Rough figures, taken from calculations and perturbed at random

approximate HSE06 run on 4H-SiC (space group P63mc), F_C-F_i complex finished: binding energy (positive if they attract) (Fermi level at mid-gap) = 4.11 eV
approximate HSE06 run on hexagonal La2O3 (space group P-3m1), substitutional nitrogen on the oxygen sublattice beside germanium on the lanthanum site (remark: Ge_La–N_O(+6) may not be converged; Ge_La–N_O(+5) may not be converged) finished: (+6/+5) level measured from the valence band maximum = 1.44 eV
approximate HSE06 run on HfO2 (space group P21/c), Ta in interstitial configuration with charge +5, monoclinic finished: migration barrier (along [1 0 1]) = 2.28 eV
approximate HSE06 run on HfZrO4 (space group Pc), nearest-neighbour configuration of Al occupying one Zr site and a vacancy left by a missing O atom, an ordered alloy finished: binding energy for Al_Zr(-1) + v_O(+1) → Al_Zr–v_O(0) = 0.84 eV
approximate HSE06 run on zinc-blende GaAs, Si on Ga's site next to interstitial H finished: reaction energy gain for Si_Ga(+1) + H_i(+1) → Si_Ga–H_i(+2) = -0.06 eV